Machine-learning estimates, not calculations

rhombohedral KNdS2(10-14)/orthorhombic silicon disulfide (010) by ML-predicted r²SCAN+rVV10 -> ideal work of separation 0.21 J/m²
rhombohedral LiRhO2(10-14)/cubic rubidium manganese fluoride (100) by ML-predicted r²SCAN+rVV10 -> ideal work of separation 1.75 J/m²